Machine-learning estimates, not calculations

The F-O pair (Fᵢ–Oᵢ) in gallium nitride was studied in ML-estimated HSE06, where its binding energy E_b (energy cost of separating the pair) for Fᵢ¹⁺ + Oᵢ⁰ -> (Fᵢ-Oᵢ)¹⁺ equals 1.31 eV.

Zn diffusing interstitially in diamond-cubic carbon (charge state 0) was studied in ML-estimated HSE06, where its migration barrier equals 2.64 eV.

The Ge-Mn pair (Ge(Si)–Mnᵢ) in silicon was studied in ML-predicted HSE06, where its binding energy E_b (energy cost of separating the pair) for Ge(Si)⁰ + Mnᵢ⁰ -> (Ge(Si)-Mnᵢ)⁰ equals 0.02 eV.

Within ML-predicted r²SCAN, Zr diffusing interstitially in 4H-silicon carbide (charge state +2) is found to have a migration barrier of 2.25 eV.

Within estimated HSE06, the P-vacancy pair (P(Hf)–V(O)) in monoclinic hafnium oxide is found to have a binding energy E_b (energy cost of separating the pair) for Fermi level at the host's own trapped hole's level of 0.63 eV.

The Ni-Co pair (Ni(La)–Coᵢ) in hexagonal lanthanum oxide (P3̄m1, no. 164) was studied in ML-HSE06 (remark: shallow levels aren't counted), where its trap level E_t − E_v (3-/4-) equals 5.08 eV.

Within surrogate HSE06, the H–vacancy pair moving on the Ge sublattice in germanium (charge state -1) is found to have a migration barrier of 1.37 eV.

Cu diffusing interstitially in α-quartz silica (charge state +2) was studied in estimated r²SCAN, where its migration barrier equals 0.13 eV.

Within estimated r²SCAN, Ge diffusing interstitially in gallium antimonide (charge state 0) is found to have a migration barrier of 0.59 eV.

Within ML-HSE06, the Mg-Re pair (Mg(Si)–Re(Si)) in sinoite (disilicon dinitride oxide) (remark: shallow levels aren't counted) is found to have a trap level E_t − E_v (1-/2-) of 4.55 eV.

The Lu-Na pair (Lu(Zn)–Na(Ga)) in IGZO (P2/m, no. 10) (an ordered alloy) was studied in ML-predicted HSE06 (remark: shallow levels aren't counted), where its trap level E_t − E_v (0/1-) equals 0.72 eV.

The Li-F pair (Li(Zr)–Fᵢ) in HZO (Pc, no. 7) (an ordered alloy) was studied in ML-estimated HSE06, where its binding energy E_b (energy cost of separating the pair) for Li(Zr)¹⁻ + Fᵢ⁰ -> (Li(Zr)-Fᵢ)¹⁻ equals 1.64 eV.

The Be-N pair (Be(Al)–Nᵢ) in sapphire (alumina) was studied in estimated HSE06, where its binding energy E_b (energy cost of separating the pair) for neutral defects equals 2.98 eV.

Within estimated HSE06, the Fe-Sc pair (Fe(Mg)–Sc(Mg)) in magnesium oxide is found to have a binding energy E_b (energy cost of separating the pair) for Fe(Mg)⁰ + Sc(Mg)¹⁺ -> (Fe(Mg)-Sc(Mg))¹⁺ of 0.1 eV.

Within surrogate HSE06, the Cd-Co pair (Cd(Al)–Coᵢ) in aluminum nitride (remark: shallow levels aren't counted) is found to have a trap level E_t − E_v (1-/2-) of 5.59 eV.

The Nb-Cu pair (Nb(Si)–Cuᵢ) in hafnium silicate (I4₁/amd, no. 141) was studied in ML-HSE06 (remark: shallow levels aren't counted), where its trap level E_t − E_v (1+/0) equals 4.76 eV.

Within ML-predicted HSE06, the As-Li pair (As(Ga)–Liᵢ) in gallium arsenide (remark: shallow levels aren't counted) is found to have a trap level E_t − E_v (3+/2+) of 0.08 eV.

Within ML-predicted HSE06, the S-H pair (S(O)–Hᵢ) in zirconium silicate (I4₁/amd, no. 141) (remark: shallow levels aren't counted) is found to have a trap level E_t − E_v (3+/1+) of 1.29 eV.

Ba on Zr's site next to Y on Zr's site in monoclinic ZrO2 (P21/c) was studied in surrogate HSE06 (remark: shallow levels aren't counted), where its trap level E_t − E_v (0/1-) equals 0.82 eV.

Within surrogate r²SCAN, the Mn–vacancy pair moving on the Si sublattice in fluorite-type nickel disilicide is found to have a migration barrier of 1.91 eV.

Within estimated HSE06, He migration by the interstitial mechanism in In2O3 (Ia-3) (bixbyite, charge +2) is found to have a migration barrier of 1.22 eV.

Within estimated r²SCAN, Pd diffusing interstitially in wurtzite beryllium oxide (charge state 0) is found to have a migration barrier of 0.66 eV.

B on Sr's site next to C on O's site in tetragonal SrTiO3 (I4/mcm) was studied in ML-HSE06 (remark: shallow levels aren't counted), where its trap level E_t − E_v (1-/3-) equals 3.35 eV.

The Al-Sn pair (Al(Mo)–Sn(Mo)) in molybdenite (molybdenum disulfide) (P6₃/mmc, no. 194) was studied in ML-estimated HSE06 (remark: shallow levels aren't counted), where its trap level E_t − E_v (2-/3-) equals 0.88 eV.